ML-r2SCAN meta-GGA predicts that H$_{2}$Mg$_{29}$GeO$_{32}$ in Cmmm has an incompressibility of 161 GPa.

ML-r2SCAN meta-GGA gives LiCu$_{2}$BO$_{4}$ in I$\bar{4}$ an incompressibility of 154 GPa.